Estimates from a network trained on simulations for materials that may not exist.

1. InGaP2(001) [P-4m2] [zincblende (100)]/BN(100) [F-43m]: ML-r2SCAN+rVV10 with HSE06 band edges valence offset (film less substrate) 1.16 eV
2. Fm-3m CaO(100) on F-43m ZnS(110): ML-r2SCAN+rVV10 with HSE06 band edges valence offset (film less substrate) -0.43 eV
3. P4/nmm SnO(001) on Fd-3m Si(110): ML-r2SCAN+rVV10 with HSE06 band edges valence offset (film less substrate) 0.31 eV
4. Ta2O5(110) [C2/c]/BaTiO3(110) [P4mm], lattice match 2: ML-r2SCAN+rVV10 with HSE06 band edges valence offset (film less substrate) -0.20 eV
5. Ibam Ba2ZnBi2(010) on F-43m InP(111)A, fit 2: ML-r2SCAN+rVV10 with HSE06 band edges valence offset (film less substrate) 1.08 eV
6. BiSe2(10-1) [C2/m]/GeS(100) [Pnma]: ML-r2SCAN+rVV10 with HSE06 band edges valence offset (film less substrate) -0.30 eV
7. Mg2Si(111) [Fm-3m]/ZrO2(110) [Fm-3m]: ML-r2SCAN+rVV10 with HSE06 band edges valence offset (film less substrate) 4.02 eV
8. MoO3(100) [Pnma]/PrAlO3(11-20) [R-3c]: ML-r2SCAN+rVV10 with HSE06 band edges (remark: 4f levels left out) valence offset (film less substrate) -1.80 eV
9. CaF2(110) [Fm-3m]/Cu2CdSnTe4(001) [I-42m]: ML-r2SCAN+rVV10 with HSE06 band edges valence offset (film less substrate) -4.89 eV
10. Si(111) [Fd-3m]/Li2CN2(100) [I4/mmm]: ML-r2SCAN+rVV10 with HSE06 band edges valence offset (film less substrate) 2.43 eV
11. InGaAs2(001) [P-4m2] [zincblende (100)]/HfS2(0001) [P-3m1]: ML-r2SCAN+rVV10 with HSE06 band edges valence offset (film less substrate) 1.70 eV
12. R-3m RbNdO2(0001) on R-3c Fe2O3(10-11): ML-r2SCAN+rVV10 with HSE06 band edges (remark: 4f levels left out) valence offset (film less substrate) 1.79 eV